Q: What does ML-r2SCAN meta-GGA give for rhombohedral Fe10GaAl9Nb2 in R3m?
A: The reflectance (633 nm) is 53.9 %.

Task: estimate the ML-r2SCAN+U result for monoclinic Li5Fe3P4O16 in P21/c.
Answer: distance to the next valence band of its spin 0.021 eV